Surrogate-model predictions

When a Pd$_3$Sn (111)/Zr$_2$Si (001) stack is calculated with ML-predicted r2SCAN+rVV10, the work of separation (WoS) is 3.63 J/m2.
When an Y$_2$C$_3$ (110)/Nb$_5$Se$_4$ (110) stack is calculated with ML-predicted r2SCAN+rVV10, the work of separation (WoS) is 1.73 J/m2.
When a HfGe$_2$ (001)/Sb$_2$Te$_3$ (0001) stack is calculated with ML-predicted r2SCAN+rVV10 (remark: this method failed a lab check: work of separation), the work of separation (WoS) is 0.64 J/m2.
When an Ir$_2$Si (001)/Th$_2$N$_2$Te (102) stack is calculated with ML-predicted r2SCAN+rVV10 (remark: this method failed a lab check: work of separation), the work of separation (WoS) is 1.81 J/m2.
When Fm-3m Ni(111) on Pnnm In4Se3(010) is calculated with ML-predicted r2SCAN+rVV10 (remark: this method failed a lab check: work of separation), the work of separation (WoS) is 1.02 J/m2.
When a Cr$_3$C (010)/CuGaSe$_2$ (101) stack is calculated with ML-predicted r2SCAN+rVV10 (remark: this method failed a lab check: work of separation), the work of separation (WoS) is 3.01 J/m2.
We ran ML-predicted r2SCAN+rVV10 on a Nb$_5$Si$_3$ (101)/Mo$_5$Ge$_3$ (101) stack and found that its work of separation (WoS) is 5.05 J/m2.
When a MnBi (10-10)/TiO$_2$ (101) (I4$_1$/amd) stack is calculated with ML-predicted r2SCAN+rVV10 (remark: this method failed a lab check: work of separation), the work of separation (WoS) is 0.41 J/m2.